Machine-learning estimates, not calculations

surrogate r2SCAN+rVV10 predicts that Pm-3m YbHg(111) on Pm-3m Sc3InN(110) has an interfacial work of separation of 1.9 J m-2.
surrogate r2SCAN+rVV10 predicts that tetragonal PaAs2(001) deposited on tetragonal Ca4As2O(001) (remark: this method failed a lab check: work of separation) has an interfacial work of separation of 0.64 J m-2.